A fitted model's guesses for real and hypothetical materials (not first-principles results):

With ML-r²SCAN+rVV10, we obtain for a magnesium orthosilicate (101)/strontium iodide (0001) (P6_3mc) [4H polytype] junction, lattice match 2 (remark: this method failed a lab check) a work of separation of 0.4 J/m².